At the ML-r²SCAN with HSE06's shift level, amorphous Al75Si13Ge12 oxide (remark: a learned potential made the glass; this method failed a lab check) shows an estimated E_g (Tauc) of 5.10 eV.
At the ML-r²SCAN with HSE06's shift level, amorphous Sc51Hf49 oxynitride with 50% N (remark: a learned potential made the glass; this method failed a lab check) shows an estimated E_g (Tauc) of 3.24 eV.
According to ML-r²SCAN with HSE06's shift, a-Al₀.₃₅Ti₀.₃₃La₀.₃₂O₁.₆₇ (remark: a learned potential made the glass; this method failed a lab check) has an estimated E_g (Tauc) of 4.58 eV.
At the ML-r²SCAN with HSE06's shift level, a-Se₀.₅₇Ga₀.₂₈Ta₀.₀₉Ge₀.₀₆ (remark: a learned potential made the glass; this method failed a lab check) shows an estimated E_g (Tauc) of 1.68 eV.
At the ML-r²SCAN with HSE06's shift level, a-Si₀.₄₇Hf₀.₃₁B₀.₁₃Ti₀.₀₉O₁.₉₄ (remark: a learned potential made the glass; this method failed a lab check) shows an estimated E_g (Tauc) of 4.63 eV.
At the ML-r²SCAN with HSE06's shift level, amorphous Hf32Ta28Al28La12 oxide (remark: a learned potential made the glass; this method failed a lab check) shows an estimated E_g (Tauc) of 5.06 eV.
At the ML-r²SCAN with HSE06's shift level, a-Te₀.₅₁Ge₀.₃₅Sb₀.₁₄ (remark: a learned potential made the glass; this method failed a lab check) shows an estimated E_g (Tauc) of 0.43 eV.
According to ML-r²SCAN with HSE06's shift, amorphous indium tin gallium oxide (Sn/(In+Sn+Ga) = 0.34, Ga/(In+Sn+Ga) = 0.32) (remark: a learned potential made the glass; this method failed a lab check) has an estimated E_g (Tauc) of 2.36 eV.
According to ML-r²SCAN with HSE06's shift, a-As₀.₆₄Se₀.₃₆ (remark: a learned potential made the glass; this method failed a lab check) has an estimated E_g (Tauc) of 1.21 eV.
According to ML-r²SCAN with HSE06's shift, a-Al₀.₄₆Mg₀.₂₉Hf₀.₁₄Si₀.₁₁O₁.₄₈ (remark: a learned potential made the glass; this method failed a lab check) has an estimated E_g (Tauc) of 5.80 eV.
At the ML-r²SCAN with HSE06's shift level, amorphous Si67Ni33 oxynitride with 37% N (remark: a learned potential made the glass; this method failed a lab check) shows an estimated E_g (Tauc) of 4.07 eV.
According to ML-r²SCAN with HSE06's shift, a-As₀.₅₁Se₀.₂₉Si₀.₂ (remark: a learned potential made the glass; this method failed a lab check) has an estimated E_g (Tauc) of 1.45 eV.
At the ML-r²SCAN with HSE06's shift level, a-As₀.₄₁Bi₀.₃₆Ag₀.₁₂Sb₀.₁₁ (remark: a learned potential made the glass; this method failed a lab check) shows an estimated E_g (Tauc) of 0.52 eV.
According to ML-r²SCAN with HSE06's shift, a-Zr₀.₅₆Ta₀.₁₈Al₀.₁₈Lu₀.₀₈O₁.₉₆ (remark: a learned potential made the glass; this method failed a lab check) has an estimated E_g (Tauc) of 5.00 eV.
According to ML-r²SCAN with HSE06's shift, a-Ge₀.₅₉S₀.₂₁Se₀.₂ (remark: a learned potential made the glass; this method failed a lab check) has an estimated E_g (Tauc) of 0.62 eV.
According to ML-r²SCAN with HSE06's shift, amorphous Nb86La14 oxide (remark: a learned potential made the glass; this method failed a lab check) has an estimated E_g (Tauc) of 4.24 eV.
According to ML-r²SCAN with HSE06's shift, a-S₀.₅₅Se₀.₂Ge₀.₁₄Te₀.₁₁ (remark: a learned potential made the glass; this method failed a lab check) has an estimated E_g (Tauc) of 1.63 eV.
According to ML-r²SCAN with HSE06's shift, amorphous Ge14Se45Ga41 (remark: a learned potential made the glass; this method failed a lab check) has an estimated E_g (Tauc) of 1.29 eV.
At the ML-r²SCAN with HSE06's shift level, amorphous zirconium silicon aluminum strontium oxynitride (Zr₀.₃₈Si₀.₃₃Al₀.₁₈Sr₀.₁₁O₀.₈₂₆N₀.₆₄₉) (remark: a learned potential made the glass; this method failed a lab check) shows an estimated E_g (Tauc) of 3.67 eV.
At the ML-r²SCAN with HSE06's shift level, a-La₀.₅₉Ta₀.₂₅Si₀.₁₆O₁.₈₃ (remark: a learned potential made the glass; this method failed a lab check) shows an estimated E_g (Tauc) of 5.28 eV.
At the ML-r²SCAN with HSE06's shift level, amorphous Pt86Zn14 oxide (remark: a learned potential made the glass; this method failed a lab check) shows an estimated E_g (Tauc) of 3.54 eV.
According to ML-r²SCAN with HSE06's shift, amorphous lanthanum zirconium oxynitride (La₀.₅₄Zr₀.₄₆O₁.₀₇₃N₀.₄₃₈) (remark: a learned potential made the glass; this method failed a lab check) has an estimated E_g (Tauc) of 3.33 eV.
At the ML-r²SCAN with HSE06's shift level, amorphous Pt70Al30 oxide (remark: a learned potential made the glass; this method failed a lab check) shows an estimated E_g (Tauc) of 3.77 eV.
At the ML-r²SCAN with HSE06's shift level, amorphous silicon lanthanum oxynitride (Si₀.₆₇La₀.₃₃O₀.₆₉₉N₀.₇₅₇) (remark: a learned potential made the glass; this method failed a lab check) shows an estimated E_g (Tauc) of 4.31 eV.
At the ML-r²SCAN with HSE06's shift level, amorphous lanthanum hafnium niobium oxynitride (La₀.₃₉Hf₀.₃₆Nb₀.₂₅O₁.₇₀₇N₀.₁₄₈) (remark: a learned potential made the glass; this method failed a lab check) shows an estimated E_g (Tauc) of 4.02 eV.
According to ML-r²SCAN with HSE06's shift, a-Hf₀.₅₁Lu₀.₂₉Ti₀.₂O₁.₈₆ (remark: a learned potential made the glass; this method failed a lab check) has an estimated E_g (Tauc) of 4.39 eV.
According to ML-r²SCAN with HSE06's shift, a-S₀.₇Se₀.₁₅Ge₀.₁₂As₀.₀₃ (remark: a learned potential made the glass; this method failed a lab check) has an estimated E_g (Tauc) of 2.22 eV.
At the ML-r²SCAN with HSE06's shift level, amorphous Hf46Si31Ti23 oxide (remark: a learned potential made the glass; this method failed a lab check) shows an estimated E_g (Tauc) of 4.41 eV.
At the ML-r²SCAN with HSE06's shift level, a-Si₀.₄₆Zn₀.₄₁Hf₀.₁₃O₁.₅₉ (remark: a learned potential made the glass; this method failed a lab check) shows an estimated E_g (Tauc) of 4.73 eV.
At the ML-r²SCAN with HSE06's shift level, amorphous titanium silicon aluminum oxynitride (Ti₀.₄₆Si₀.₂₇Al₀.₂₇O₁.₄₉₉N₀.₂₄₄) (remark: a learned potential made the glass; this method failed a lab check) shows an estimated E_g (Tauc) of 3.83 eV.
At the ML-r²SCAN with HSE06's shift level, amorphous As25Se35P40 (remark: a learned potential made the glass; this method failed a lab check) shows an estimated E_g (Tauc) of 1.43 eV.
According to ML-r²SCAN with HSE06's shift, amorphous Si53B33P14 oxide (remark: a learned potential made the glass; this method failed a lab check) has an estimated E_g (Tauc) of 7.98 eV.